Q: What does ML-r²SCAN+rVV10 give for HfN (100)/1L-arsenene?
A: The work of separation without relaxation is 1.71 J/m^2.

Q: What does ML-r²SCAN+rVV10 give for monolayer Sb2Te3 on HfTe2?
A: The work of separation without relaxation is 0.25 J/m^2.

Q: What does ML-r²SCAN+rVV10 give for monolayer Sb2Te3 on Cr(110)?
A: The work of separation without relaxation is 3.34 J/m^2.

Task: estimate the ML-r²SCAN+rVV10 result for Re (0001)/1L-antimonene.
Answer: work of separation without relaxation 1.57 J/m^2